Surrogate-model predictions

{"formula": "Sc5Ge3(10-10) on top of Zr5Al3C(10-11)", "xc": "surrogate r2SCAN+rVV10", "work of separation [J/m²]": 2.9}
{"formula": "Nb3Sn(110) on top of Ir(110)", "xc": "surrogate r2SCAN+rVV10", "work of separation [J/m²]": 6.4}
{"formula": "P6/mmm NbB2(10-11) on P63/mmc Ti2InN(0001)", "xc": "surrogate r2SCAN+rVV10", "work of separation [J/m²]": 4.5}
{"formula": "cubic ZnS(110) on top of BaAu2P4(001)", "xc": "surrogate r2SCAN+rVV10", "work of separation [J/m²]": 0.8}
{"formula": "W2C(101) on top of GdVO4(100)", "xc": "surrogate r2SCAN+rVV10", "remark": "this method failed a lab check: work of separation", "work of separation [J/m²]": 2.1}
{"formula": "ZrSi2(001) covered by Pd(001)", "xc": "surrogate r2SCAN+rVV10", "remark": "this method has passed no lab check, and failed one on pairs that react", "work of separation [J/m²]": 4.3}
{"formula": "ZnCr2O4(100) on top of FeAs2(101)", "xc": "surrogate r2SCAN+rVV10", "work of separation [J/m²]": 1.7}
{"formula": "Pnma Pt2Ge3(100) on R-3m Ba3Nb2O8(0001)", "xc": "surrogate r2SCAN+rVV10", "remark": "this method failed a lab check: work of separation", "work of separation [J/m²]": 0.7}